Approximate values from a learned model for possibly hypothetical materials (not calculations)

Al2Zn2GeWO9 [P63mc, hexagonal] was studied in ML-r2SCAN+U, where its F_vib including zero-point energy at 100 K equals 75 meV per atom.
Within ML-r2SCAN+rVV10, AgAuIr2Te4 [I-4] is found to have a F_vib including zero-point energy at 100 K of 14 meV per atom.
Tb4N2Te3 [C2/m] was studied in ML-r2SCAN, where its F_vib including zero-point energy at 100 K equals 29 meV per atom.
Ge3W(NbO4)6 [Pna21, orthorhombic] was studied in ML-r2SCAN, where its F_vib including zero-point energy at 100 K equals 72 meV per atom.
Within ML-r2SCAN, MgZn2P6N12 [R3] is found to have a F_vib including zero-point energy at 100 K of 107 meV per atom.
InSeF [R3m] was studied in ML-r2SCAN+rVV10, where its F_vib including zero-point energy at 100 K equals 26 meV per atom.
ScCo3 [Pm-3m] was studied in ML-r2SCAN, where its F_vib including zero-point energy at 100 K equals 30 meV per atom.
CaSi2Fe2O8 [Pnma, orthorhombic] was studied in ML-r2SCAN, where its F_vib including zero-point energy at 100 K equals 82 meV per atom.
TlNi2Se4 [P2/m, monoclinic] was studied in ML-r2SCAN, where its F_vib including zero-point energy at 100 K equals 20 meV per atom.
Within ML-r2SCAN+rVV10, Ag2SiTe2Se [Cmc21, orthorhombic] is found to have a F_vib including zero-point energy at 100 K of 15 meV per atom.
Within ML-r2SCAN+rVV10, Ca2ScCoSe4 [P2/m, monoclinic] is found to have a F_vib including zero-point energy at 100 K of 24 meV per atom.
V2S(PS4) [C2/c, monoclinic] was studied in ML-r2SCAN+U, where its F_vib including zero-point energy at 100 K equals 49 meV per atom.
Within ML-r2SCAN, LiB6C [Cmce, orthorhombic] is found to have a F_vib including zero-point energy at 100 K of 129 meV per atom.
Within ML-r2SCAN, Mg2IrS4 [P4122, tetragonal] is found to have a F_vib including zero-point energy at 100 K of 43 meV per atom.
Within ML-r2SCAN, scheelite-type strontium chromate is found to have a F_vib including zero-point energy at 100 K of 69 meV per atom.
Within ML-r2SCAN, Zn4NI5 [C2/m, monoclinic] is found to have a F_vib including zero-point energy at 100 K of 18 meV per atom.
Si3GeC3 [Pca21] was studied in ML-r2SCAN, where its F_vib including zero-point energy at 100 K equals 94 meV per atom.
Within ML-r2SCAN, Ba2SrCaMg4Sn4 [R-3m, rhombohedral] is found to have a F_vib including zero-point energy at 100 K of 16 meV per atom.
Within ML-r2SCAN, Al3NiAg [Pmmm] is found to have a F_vib including zero-point energy at 100 K of 37 meV per atom.
Fe3Pt [P4/mmm, tetragonal] was studied in ML-r2SCAN, where its F_vib including zero-point energy at 100 K equals 31 meV per atom.
Within ML-r2SCAN+rVV10, Sr3Zr2TiZnSe10 [C2/m, monoclinic] is found to have a F_vib including zero-point energy at 100 K of 18 meV per atom.
SmGaOS2 [Pca21] was studied in ML-r2SCAN, where its F_vib including zero-point energy at 100 K equals 43 meV per atom.
Y8RhSe7 [Cmmm] was studied in ML-r2SCAN, where its F_vib including zero-point energy at 100 K equals 20 meV per atom.
Within ML-r2SCAN+rVV10, Ba6CoNi2Sb3 [Fdd2, orthorhombic] is found to have a F_vib including zero-point energy at 100 K of 7 meV per atom.
Within ML-r2SCAN+rVV10, BaYPdSe3 [Pnma, orthorhombic] is found to have a F_vib including zero-point energy at 100 K of 15 meV per atom.
Within ML-r2SCAN+rVV10, LaMg2Te6 [Amm2, orthorhombic] is found to have a F_vib including zero-point energy at 100 K of 13 meV per atom.
Within ML-r2SCAN, Sr(SCAs)2 [C2/c, monoclinic] is found to have a F_vib including zero-point energy at 100 K of 53 meV per atom.
Within ML-r2SCAN+rVV10, GaGeBi2 [R3m, rhombohedral] is found to have a F_vib including zero-point energy at 100 K of 9 meV per atom.
LiCe2HO3 [Immm] was studied in ML-r2SCAN, where its F_vib including zero-point energy at 100 K equals 68 meV per atom.
Within ML-r2SCAN, KBi(IO3)4 [P1, triclinic] is found to have a F_vib including zero-point energy at 100 K of 55 meV per atom.
ZrFe5 [P6/mmm, hexagonal] was studied in ML-r2SCAN, where its F_vib including zero-point energy at 100 K equals 34 meV per atom.
CoPrTiO5 [P212121, orthorhombic] was studied in ML-r2SCAN, where its F_vib including zero-point energy at 100 K equals 66 meV per atom.